Estimates, from a fitted model

For each compound: ML-estimated relative permittivity; ML-estimated band-gap energy [electronvolts]; ML-estimated formation enthalpy [eV per atom]
Sr₂CuTe₀.₃₅W₀.₆₅O₆: 18.6, 2.5, -2.4
Sr₂GdNbO₆ (I4/m): 33.1, 4.1, -3.4
Yb₆WO₁₂: 20.0, 3.9, -3.5
NaAl₃CuGe₂O₁₀: 7.2, 3.5, -2.5
Si₀.₆₁Mn₀.₃₁₅Co₀.₁₃₅Fe₁.₉₄O₄: 12.9, 2.1, -2.0
MgAlAsO: 13.5, 2.4, -1.8
NiSBr2: 6.5, 1.5, -0.45
K₆MgSe₄: 7.3, 2.6, -1.4
Ta3AgCuO9: 41.2, 2.7, -2.4
Ca₂EuNbO₆: 27.4, 3.2, -3.4
AgAuC: 12.2, 1.1, 0.53
Sr₃YB₃O₉: 10.2, 6.3, -3.3
V4Cd7H2S2O22: 11.1, 3.4, -1.8
K2TaVO6: 39.3, 3.0, -2.7
InSb₀.₉₆As₀.₀₄: 16.9, 0.17, -0.16
AgTa₀.₀₉Nb₀.₉₁O₃: 207, 2.8, -2.1
ZnAs0.25P1.75O4: 7.0, 4.7, -2.1
GdTiNbB₄O₁₂: 12.7, 3.5, -3.0
Li₂Zn₂PdF₁₀: 6.8, 3.4, -2.4
Fe₀.₈₄₆₄Co₀.₀₇₃₆O: 20.8, 1.2, -1.5
Pb₃(PSe₄)₂: 28.7, 1.6, -0.34
Na3VO4: 6.9, 3.7, -2.3
Ca₄NdFe₃O₁₀: 20.2, 2.2, -2.7
FeHg₅O₆ (C2/c): 11.2, 1.9, -0.69